Learned estimates of DFT results for materials that may not exist (not first-principles results).

Compound, Symmetry, System, Theory, Remark, Result
monolayer α-In2Se3 (octahedral In down) on RuO2(110), -, -, ML-r²SCAN+rVV10, -, unrelaxed W_sep 0.5 J/m2
film of cubic Nb3Ge(100) on rhombohedral CdCN2(01-12), -, -, ML-r²SCAN+rVV10 with HSE06 band edges, this method failed a lab check, Schottky barrier height for electrons 1.7 eV
Ni, Fm-3m, dilute Nb solute, ML-r²SCAN, -, heat of solution ΔH_sol from the pure element -0.6 eV
tetragonal Ba2ZrO4(110)/trigonal BaMg2As2(0001) interface, -, -, ML-r²SCAN+rVV10, this method failed a lab check, separation work 1.1 J/m2
CsRb3Th3CdAsP5, Pmm2, -, ML-HSE, -, estimated bandgap energy 1.2 eV
Ti solute in Pt at 600 K, -, -, ML-r²SCAN, -, Gibbs free energy of grain boundary segregation 0.0 eV
Hf2Ga3 deposited on Ge(100), -, -, ML-r²SCAN, -, areal energy density of the interface 0.8 J/m2
Ca4Cd6As4I3Cl5, I-42d, -, ML-r²SCAN, -, "average LTC at 300 K excluding isotope scattering, from r2SCAN Boltzmann transport calculations 0.5 W m⁻¹ K⁻¹"
P63/mmc WSe2(0001) on R-3m BaSiF6(10-10), -, -, ML-r²SCAN+rVV10 with HSE06 band edges, -, barrier height for holes going from WSe2 to BaSiF6 5.3 eV
amorphous SiO2 covered by crystalline AlRu, -, -, ML-r²SCAN, a learned potential made the glass, rigid work of separation 1.1 J/m2
SrCoMnF6, P-31c, "(10-12)-oriented surface, from the bulk band edges", ML-HSE, -, ionization potential (IP) 6.8 eV
Na8Sr2MnO9, C2/c, -, ML-r²SCAN+U+rVV10, -, estimated bandgap energy 0.4 eV